# Machine-learning estimates

Compound, Space group, Case, Theory, Remark, Result
Al2Ga2CoB4, P-3m1, -, ML-r2SCAN, -, estimated VBM–CBM gap 0.0 eV
CeTiO4, P2_12_12, -, ML-GW (G₀W₀@r²SCAN), -, estimated VBM–CBM gap 3.5 eV
LiLa3MgO6, R-3c, (11-26) surface, ML-r2SCAN, -, surface formation energy 1.1 J m-2
sodium thioantimonate, I-43m, -, ML-r²SCAN and r²SCAN+rVV10, -, static dielectric constant κ 13
Lu2Zn3Ge3, C2/m, -, ML-r2SCAN, -, estimated VBM–CBM gap 0.0 eV
a-SiO2/a-HfO2 interface with Po–Al oxide interlayer (cation ratio 75:25), -, -, ML-r2SCAN, a learned potential made the glass; this method failed a lab check; the HfO2 is largely crystalline, change in threshold voltage -0.75 V
PdSn4/InGaAs2 (001) Schottky contact, -, -, ML-r²SCAN with HSE06 band edges, this method failed a lab check, Schottky barrier to the conduction band 0.0 eV
interface of AlSb0.5625As0.4375 with In0.3125Al0.6875As0.75Sb0.25 on a (001) In0.625Al0.375As substrate, -, -, ML-HSE06 with spin–orbit coupling, this method failed a lab check, valence band discontinuity ΔE_v (positive if higher in AlAs0.4375Sb0.5625) 0.1 eV
Ag2Ga2Se3Te, C2, Hf incorporated on the Ga sublattice (Hf_Ga), ML-r²SCAN with HSE06 band edges, further charges may be stable, ε(0/+) − E_v 1.3 eV
Li2ZnIn, P-43m, -, ML-r2SCAN, -, shear modulus G 30 GPa
"amorphous Se-Si-Ga (42 at.% Si and 11 at.% Ga, balance Se)", -, -, ML-r²SCAN+D3, a learned potential made the glass, per-atom formation energy -0.3 eV per atom
interface of In0.0625Al0.125Ga0.8125As with In0.5Al0.5As0.8125P0.1875 on a (110) GaAs substrate, -, -, ML-HSE06 with spin–orbit coupling, this method failed a lab check, conduction band discontinuity ΔE_c (positive if higher in In0.5Al0.5As0.8125P0.1875) 0.0 eV